According to ML-r²SCAN, a-(Al₂O₃)₀.₁₈₉(SrO)₀.₃₆₅(Ta₂O₅)₀.₁₆₂(GeO₂)₀.₂₈₄ (remark: a learned potential made the glass) has an estimated E_g (with band tails) of 4.07 eV.